Estimates for ideal, clean interfaces

Within ML-estimated r2SCAN+rVV10, Im-3m Cr(110) on P-6m2 WC(10-10) is found to have a work of interfacial separation of 5.36 J m-2.
Within ML-estimated r2SCAN+rVV10, Au2O3(110) grown on ZnSe(110) is found to have a work of interfacial separation of 1.84 J m-2.
CuInO2(01-12) grown on ScPdSb(110) was studied in ML-estimated r2SCAN+rVV10, where its work of interfacial separation equals 2.02 J m-2.
Within ML-estimated r2SCAN+rVV10, TiC(100) grown on ZrSi2(010) is found to have a work of interfacial separation of 2.69 J m-2.
Within ML-estimated r2SCAN+rVV10, P6222 NbSi2(10-10) on P4132 Mo3Al2C(110) is found to have a work of interfacial separation of 4.1 J m-2.
Within ML-estimated r2SCAN+rVV10, Nb4AlC3(0001) grown on SrSi6N8(110) (remark: this method failed a lab check: work of separation) is found to have a work of interfacial separation of 3.73 J m-2.
Au(110) grown on LaCuOSe(100) was studied in ML-estimated r2SCAN+rVV10 (remark: this method failed a lab check: work of separation), where its work of interfacial separation equals 1.25 J m-2.
TiAl3(001) grown on Cu3TaSe4(110) was studied in ML-estimated r2SCAN+rVV10 (remark: this method failed a lab check: work of separation), where its work of interfacial separation equals 1.49 J m-2.
4H SiC(10-10) grown on P(010) was studied in ML-estimated r2SCAN+rVV10, where its work of interfacial separation equals 1.24 J m-2.
Within ML-estimated r2SCAN+rVV10, I4/mcm Ni2B(101) on P63/mcm Sc5Si3(0001) is found to have a work of interfacial separation of 3.69 J m-2.
Zr5Te4(100) grown on Hf3Ge2(100) was studied in ML-estimated r2SCAN+rVV10, where its work of interfacial separation equals 1.36 J m-2.
I4/mcm Cr5B3(101) on F-43m NiMnSb(110) was studied in ML-estimated r2SCAN+rVV10, where its work of interfacial separation equals 3.73 J m-2.